Crystal	Space group	Method	Remark	Predicted band gap [eV]
C18F10FeN6Ni	Pnnm	ML-HSE06	-	3.03
CaPaF6	P321, no. 150	ML-HSE06	-	3.44
Eu3NbSe6	Pmmm, no. 47	ML-HSE06	-	0.00
Mg3GeSb4(BCl4)4Cl18	R-3, no. 148	ML-DD-r2SCANH with spin-orbit coupling	-	5.20
Co2SbRh3S8	R3m	ML-HSE06	-	0.47
Sm6N3Se4Cl	Pnma, no. 62	ML-HSE06	4f levels left out	2.14
PbAs2Te4	Pnma, no. 62	ML-HSE06	-	0.74
Sr3AgMg8(BiO4)8	P-1	ML-PBE0	-	2.32
Ra12Ga3O5	Ia-3d, no. 230	ML-HSE06+D3	-	0.00
Sc4HgTe4Pb3	Pbcm, no. 57	ML-HSE06	-	0.00
Gd4GaSbS9	Aea2, no. 41	ML-HSE06	-	3.11
C20H20Cu5N6O14	P-1, no. 2	ML-HSE06	-	3.21
Cs7K8TlS16	Pnma, no. 62	ML-HSE06	-	2.27
Cs2CdO2	P2_1/c, no. 14	ML-HSE06	-	2.70
Cs2BaMgH6	Fm-3m	ML-HSE06	-	3.40
LaHf2InCu2Te6	R3m, no. 160	ML-HSE06	-	0.25
Gd2InGaBi2I4	Pm-3m, no. 221	ML-HSE06	-	0.20
Hg3GeI2Cl4	C2/m, no. 12	ML-HSE06	-	2.69
Ti47NiGe48	Pm, no. 6	ML-HSE06	-	0.00
Zn3Sb2	I-42d, no. 122	ML-HSE06	-	0.25
Sr2CoGeO6	P2, no. 3	ML-HSE06	-	1.76
Li2ThTe3	Fddd, no. 70	ML-HSE06	-	1.86
Ba4Nb2O9	P-1, no. 2	ML-HSE06	-	4.76
Sr2Cu3FeO5	P2_1/c, no. 14	ML-HSE06	-	2.84
AcSnSe3	P21/c	ML-HSE06	-	1.82
ZrTa2Nb6	C2/m, no. 12	ML-HSE06	-	0.00
Mg6SnSe8	Fm-3m, no. 225	ML-HSE06	-	1.33
Sc2InO4Br	Cmcm, no. 63	ML-HSE06	-	4.80
VGa2Au6SeS5O4	Cmm2, no. 35	ML-HSE06+D3	-	0.79
NaRaH3	Pm-3m, no. 221	ML-HSE06	-	3.40
Ba4Mn2Al2GeS12	C2/c, no. 15	ML-HSE06	-	1.77
Li3TaPd3S4	P-43m, no. 215	ML-HSE06	-	1.57